Neither calculated nor measured, every value below is a machine-learned model's estimate of what the named method would find. Some random noise has been added.

Note that the estimated HSE06 neutral binding energy (referenced to the two isolated neutral defects, positive if pairing is favoured) for O substituting for Si with an extra O atom between lattice sites as its nearest neighbour in SiGe, ordered as zinc blende (the real alloy is random) is about 1.6 eV.
The value we adopt for the estimated HSE06 binding energy of the added interstitial of a single Cl interstitial added to a vacancy whose nearest neighbours include four Zn in Si (remark: all defects neutral) is about 5.0 eV.
The estimated HSE06 result for the defect-pair binding energy of Mn substituting for Ge as a nearest neighbour of substitutional Be in germanium (remark: all defects neutral) is 0.04 eV.
Result for the Li_i defect and the N interstitial in adjacent positions in the SiGe, ordered as zinc blende (the real alloy is random) lattice, estimated HSE06 level, pairing energy (isolated neutral defects minus neutral pair, positive if bound): about 1.0 eV.
Within the estimated HSE06 approximation, the interstitial-to-cluster binding energy for interstitial Nb added to the Ga2V complex in silicon (remark: all defects neutral) takes the value 2.44 eV.
Estimated HSE06 neutral-pair binding energy (positive when the pair is more stable than its separate neutral parts) for a complex of substitutional Zr on the Ge site and Al on the Ge sublattice at nearest-neighbour separation in germanium: 0.2 eV.
Property: pairwise binding energy; system: the nearest-neighbour pair of the Co-on-Ge substitution and B occupying one Ge site in germanium (remark: all defects neutral); estimated HSE06 value: 0.05 eV.
Using estimated HSE06, we find that the defect-pair binding energy (all species neutral, positive for attraction) for the Ga-on-Ge substitution with an extra Fe atom between lattice sites as its nearest neighbour in SiGe (F-43m) is about 1.25 eV.
The binding energy (neutral pair relative to its separate neutral parts, positive if bound) for substitutional Cr on the Si site paired with Sn occupying one Ge site at nearest-neighbour distance in SiGe, ordered as zinc blende (the real alloy is random), according to estimated HSE06, is -0.24 eV.
If you need the pairwise binding energy for one Na atom in an interstitial position directly beside a single F interstitial in germanium (remark: all defects neutral), estimated HSE06 gives about 1.3 eV.
The estimated HSE06 functional places the binding energy (separated minus paired, all defects neutral) for Ti on a host lattice site in the first coordination shell of interstitial Ta in germanium at 1.82 eV.
Method: estimated HSE06; property: interstitial trapping energy; structure: a single Ag interstitial attached to the Ga3V complex in germanium (remark: all defects neutral); value: 3.32 eV.
The estimated HSE06 data give the binding energy (energy released when two neutral defects form a neutral pair) for Sb substituting for Ge with the W interstitial as its nearest neighbour in SiGe, ordered as zinc blende (the real alloy is random) as 0.4 eV.
Note on the BeV cluster in silicon after capturing a single N interstitial (remark: all defects neutral): interstitial-to-cluster binding energy with estimated HSE06 is 4.3 eV.
The estimated HSE06 number for the total cluster binding energy of a vacancy whose nearest neighbours include one N and three Bi in silicon (remark: all defects neutral) is 7.8 eV.
Checked the estimated HSE06 binding energy (drop in energy from two distant neutral defects to one neutral pair) for Ta at a site normally held by Ge next to Cl at an interstitial site in germanium and got 1.76 eV.
